Estimated by a model fitted to DFT

crystal & theory & interfacial work of separation [J/m2] \\
\hline
film of P6$_3$/mmc zinc(0001) on P4/mcc niobium tetratelluride (100) & ML-predicted r2SCAN+rVV10 & 0.5 \\